YN (Fm$\bar{3}$m), sulfur at the nitrogen position (S$_{N}$) by ML-HSE06 (remark: further charges may be stable) → transition level above valence band (+1/0) 1.05 eV
BiIn$_{3}$Se$_{4}$ (Cc), indium-on-bismuth antisite defect (In$_{Bi}$) by ML-r²SCAN+rVV10 with HSE06 band edges (remark: further charges may be stable) → transition level above valence band (+1/0) 0.96 eV
AlSb, antimony interstitial (Sb$_{i}$) by ML-r²SCAN+rVV10 with HSE06 band edges (remark: further charges may be stable) → transition level above valence band (+1/0) 0.59 eV
NaLi2LaP2 (P-3m1), Co on Li's site by ML-HSE06 (remark: further charges may be stable) → transition level above valence band (+1/0) 0.63 eV
SrO2 (C2/c), Cl on O's site by ML-r²SCAN with HSE06 band edges (remark: further charges may be stable) → transition level above valence band (+1/0) 1.49 eV
Sr$_{4}$SnSi$_{3}$N$_{8}$ (P1), strontium interstitial (Sr$_{i}$) by ML-r²SCAN+rVV10 with HSE06 band edges (remark: further charges may be stable) → transition level above valence band (+1/0) 2.98 eV
Li$_{2}$MgGeSe$_{3}$Te (Cm), aluminum at the magnesium position (Al$_{Mg}$) by ML-DD-RSH-CAM (remark: further charges may be stable) → transition level above valence band (+1/0) 2.38 eV
BiAsO$_{3}$ (P$\bar{1}$), nickel at the bismuth position (Ni$_{Bi}$) by ML-r²SCAN with HSE06 band edges (remark: further charges may be stable) → transition level above valence band (+1/0) 0.48 eV
RhAs$_{2}$ (P2$_{1}$/c), sulfur at the arsenic position (S$_{As}$) by ML-r²SCAN with HSE06 band edges (remark: further charges may be stable) → transition level above valence band (+1/0) 0.57 eV
Eu$_{2}$SiO$_{5}$ (Cmc2$_{1}$), vacant silicon site (Va$_{Si}$) by ML-HSE06 (remark: further charges may be stable) → transition level above valence band (+1/0) 0.90 eV
Sr$_{2}$LaBiO$_{6}$ (C2/m), calcium at the strontium position (Ca$_{Sr}$) by ML-r²SCAN with HSE06 band edges (remark: further charges may be stable) → transition level above valence band (+1/0) 0.80 eV
H24C27N4O7 (P-31c), interstitial O by ML-r²SCAN with HSE06 band edges (remark: further charges may be stable) → transition level above valence band (+1/0) 0.48 eV
CdSnP$_{2}$ (I$\bar{4}$2d), lithium at the cadmium position (Li$_{Cd}$) by ML-HSE06 (remark: further charges may be stable) → transition level above valence band (+1/0) 0.02 eV
Na4UO5 (P-1), F on O's site by ML-r²SCAN with HSE06 band edges (remark: further charges may be stable) → transition level above valence band (+1/0) 2.62 eV
AuGeSe$_{3}$ (P$\bar{1}$), barium at the gold position (Ba$_{Au}$) by ML-r²SCAN with HSE06 band edges (remark: further charges may be stable) → transition level above valence band (+1/0) 0.76 eV
AlVO$_{4}$ (Cmmm), vacant aluminum site (Va$_{Al}$) by ML-r²SCAN with HSE06 band edges (remark: further charges may be stable) → transition level above valence band (+1/0) 0.51 eV